Estimated by a model fitted to DFT

Calculations on a Si–Cu defect pair (Si_O–Cu_i) in monoclinic HfO2 with ML-estimated HSE (remark: shallow levels aren't counted) yield a (1+/0) donor level above the valence band of 2.93 eV.